{"formula": "BaIrZn3", "sg": "Pmmn", "xc": "ML-r²SCAN", "unscreened plasma energy of free electrons [eV]": 3.77}
{"formula": "Pr₂CuSn₄", "sg": "P4̄m2", "xc": "ML-r2SCAN+rVV10", "cohesive energy [eV/atom]": 4.41}
{"formula": "TaVGe₂", "sg": "C2/c", "xc": "ML-r²SCAN", "states at Fermi level [per eV per atom]": 0.452}
{"formula": "Pd₄P₂S₃", "sg": "C2/m", "xc": "ML-r2SCAN+rVV10", "lowest plasmon [eV]": 19.5}
{"formula": "CaLaSn₄Pd₂Au₄", "sg": "Pm", "xc": "ML-r²SCAN", "reflectance (633 nm) [%]": 59.8}
{"formula": "BaGdW₂O₉(11̄0)", "sg": "P1̄", "xc": "ML-r²SCAN", "tensile surface stress averaged over directions [N/m]": 0.75}
{"formula": "RaB5O7H3", "sg": "Cmc21", "xc": "ML-r²SCAN", "highest longitudinal phonon frequency at gamma [cm-1]": 3048}
{"formula": "hexagonal Pt₂B(0001) deposited on cubic BaSnO₃(100)", "xc": "ML-r2SCAN+rVV10", "interface dipole [eV]": 0.96}
{"formula": "YGa₆CuSe₁₇", "sg": "I4/m", "xc": "ML-r²SCAN", "hole mass (along c) [m_e]": 2.68}
{"formula": "RbSnPb₃Br₉", "sg": "P2", "xc": "ML-r2SCAN+rVV10 and r2SCAN", "hole Frohlich coupling": 5.3}
{"formula": "Ti₉ZnCu₇Pt₅", "sg": "P4/nmm", "xc": "ML-r²SCAN", "elastic constant (C12) [GPa]": 142}
{"formula": "Bi₀.₇₂Ti₀.₂Nb₀.₀₈O₁.₆₈ glass", "xc": "ML-r2SCAN+rVV10", "remark": "a learned potential made the glass", "mean coordination of the cations": 5.40}